crystal  space group  system  method  remark  result
O$_{8}$W$_{2}$Zr  No. 198  Dy-on-Zr substitution (DyZr)  ML-r2SCAN with HSE06 band edges  further charges may be stable; 4f levels left out  (+1/0) charge transition level above the VBM 1.06 eV
amorphous Zn78W13Ga5Ge4 oxide  -  -  ML-r2SCAN+rVV10  a learned potential made the glass  formation energy E$_{f}$ -1.75 eV/atom
Ni5O8  P3121  -  ML-r²SCAN  -  estimated bandgap 0.51 eV
CoMgZn$_{12}$  No. 12  -  ML-r²SCAN  -  ħω_p 4.64 eV
Al3Cu4Si4  Immm  (130) surface  ML-r²SCAN  -  surface energy per unit area 0.98 J m-2
F$_{6}$HfV  No. 148  (0001) slab, from the bulk band edges  ML-HSE06  -  ionization potential (IP) 6.09 eV
AlAuHgMgO$_{4}$  No. 10  -  ML-r2SCAN+rVV10  -  hole effective mass 0.69 mₑ
FeSi$_{2}$  No. 58  (1 0 1) slab, from the bulk band edges  ML-HSE06  -  ionization potential (IP) 5.21 eV
AgTeTi$_{3}$  No. 221  -  ML-r²SCAN  -  formation energy from the elements -0.19 eV/atom
Pt3NaZn2  P-3m1  -  ML-r²SCAN  -  bulk modulus B 136 GPa
Pm$\bar{3}$m BaZrO$_{3}$(110) on a P3$_{2}$21 SiO$_{2}$(01$\bar{1}$1) substrate  -  -  ML-r2SCAN+rVV10 with HSE06 band edges  -  ΔE$_{v}$ (BaZrO$_{3}$ relative to SiO$_{2}$) 1.44 eV
AgSr$_{5}$Zn$_{2}$  No. 140  -  ML-r²SCAN  -  formation energy from the elements -0.15 eV/atom
GeSi$_{5}$Sr$_{12}$  No. 71  -  ML-r²SCAN  -  estimated bandgap 0.00 eV
O$_{12}$RbW$_{4}$  No. 229  -  ML-r²SCAN  -  bulk modulus B 247 GPa
Cs2AuI5  I4mm  -  ML-r2SCAN+rVV10  -  hole effective mass 0.61 mₑ
glassy Ge$_{24}$Si$_{14}$Sb$_{37}$S$_{25}$  -  -  ML-r2SCAN+rVV10  a learned potential made the glass  mass per unit volume 4.43 g/cm^3